Hf4MnIn3 (P4/mmm, #123)
functional: ML-r2SCAN
average linear thermal expansion coefficient at 300 K: 10.5 10⁻⁶/K

Na2HPO4 (P21/c), (11-1) surface
functional: ML-r2SCAN
adsorption energy of H2O calculated with the r²SCAN functional: -0.87 eV